1. monoclinic InCuTe₂O₆Cl [#14]: ML-DFT (r2SCAN) separation of the two highest valence bands in the VBM spin channel 0.002 eV
2. tetragonal RuCsO₄ [#88]: ML-DFT (r2SCAN) separation of the two highest valence bands in the VBM spin channel 0.283 eV
3. orthorhombic GaCrZnO₄ [#74]: ML-r2SCAN+U separation of the two highest valence bands in the VBM spin channel 0.010 eV
4. monoclinic Ru₃Tl₁₀Zr₂I₁₀Cl₁₂F₈ [#14]: ML-r2SCAN+rVV10 separation of the two highest valence bands in the VBM spin channel 0.021 eV
5. MnCrGaCo2F14 [Cc]: ML-r2SCAN+U separation of the two highest valence bands in the VBM spin channel 0.015 eV
6. monoclinic AlMnBO₅ [#14]: ML-r2SCAN+U separation of the two highest valence bands in the VBM spin channel 0.010 eV
7. rhombohedral EuSr₂P₂O₈ [#166]: ML-DFT (r2SCAN) separation of the two highest valence bands in the VBM spin channel 0.004 eV
8. FePdF6 [R-3]: ML-r2SCAN+U separation of the two highest valence bands in the VBM spin channel 0.858 eV
9. triclinic Al₄Cu₃O₈ [#2]: ML-r2SCAN+U separation of the two highest valence bands in the VBM spin channel 0.069 eV
10. GdLaMn2O4 [P-3m1]: ML-DFT (r2SCAN) separation of the two highest valence bands in the VBM spin channel 0.007 eV
11. monoclinic NiBi₂BO₆ [#7]: ML-r2SCAN+U separation of the two highest valence bands in the VBM spin channel 0.018 eV
12. triclinic TlNp₃K₂F₁₇ [#1]: ML-DFT (r2SCAN) separation of the two highest valence bands in the VBM spin channel 0.021 eV
13. monoclinic YCrK₂S₄ [#10]: ML-r2SCAN+rVV10 separation of the two highest valence bands in the VBM spin channel 0.040 eV
14. InCu2O4 [I41/a]: ML-DFT (r2SCAN) separation of the two highest valence bands in the VBM spin channel 0.462 eV
15. monoclinic CoBe₄S₃O₈ [#10]: ML-r2SCAN+U separation of the two highest valence bands in the VBM spin channel 0.038 eV
16. triclinic La₂PuO₆H [#1]: ML-DFT (r2SCAN) separation of the two highest valence bands in the VBM spin channel 0.143 eV
17. orthorhombic FeGeF₇ [#52]: ML-r2SCAN+U separation of the two highest valence bands in the VBM spin channel 0.003 eV
18. monoclinic NiSrAs₂O₇ [#5]: ML-r2SCAN+U separation of the two highest valence bands in the VBM spin channel 0.069 eV
19. V2Co3Sb6Xe6F54 [P-1]: ML-r2SCAN+rVV10 separation of the two highest valence bands in the VBM spin channel 0.064 eV
20. CaNi2(AsO4)2 [R-3]: ML-r2SCAN+U separation of the two highest valence bands in the VBM spin channel 0.004 eV
21. cubic cesium hexachloromolybdate(IV) [#225]: ML-r2SCAN+U+rVV10 separation of the two highest valence bands in the VBM spin channel 0.009 eV
22. AgCuLaF6 [P-31c]: ML-DFT (r2SCAN) separation of the two highest valence bands in the VBM spin channel 0.002 eV
23. CuTlAl4Se8 [F-43m]: ML-DFT (r2SCAN) separation of the two highest valence bands in the VBM spin channel 0.003 eV
24. Na2NiMnAl2(PO4)2(OH)2F4 [P-1]: ML-r2SCAN+U separation of the two highest valence bands in the VBM spin channel 0.052 eV
25. cubic ZrNiCl₆ [#225]: ML-r2SCAN+U separation of the two highest valence bands in the VBM spin channel 0.000 eV
26. orthorhombic MnRbO₂ [#59]: ML-r2SCAN+U separation of the two highest valence bands in the VBM spin channel 0.009 eV
27. triclinic UTe₂Br₂ [#2]: ML-r2SCAN+rVV10 separation of the two highest valence bands in the VBM spin channel 0.035 eV
28. triclinic KCrZr₂O₆ [#2]: ML-r2SCAN+U separation of the two highest valence bands in the VBM spin channel 0.045 eV
29. triclinic La₄CrFeBMoO₁₂ [#2]: ML-r2SCAN+U separation of the two highest valence bands in the VBM spin channel 0.160 eV
30. triclinic Fe₄CaSrCl₈F₈ [#2]: ML-r2SCAN+U+rVV10 separation of the two highest valence bands in the VBM spin channel 0.035 eV
31. trigonal Ca₂TeP₂RuO₁₂ [#163]: ML-DFT (r2SCAN) separation of the two highest valence bands in the VBM spin channel 0.014 eV
32. Mg6Ni5O15 [P21]: ML-r2SCAN+U separation of the two highest valence bands in the VBM spin channel 0.006 eV